Crystal  Space group  Functional  Result
CaCO3(10−14) with a Co(0001) overlayer  -  ML-r2SCAN+rVV10 with HSE06 band edges  electron Schottky barrier 3.64 eV
CuZnV2O7  C2  ML-r2SCAN and HSE06  static relative permittivity 10.8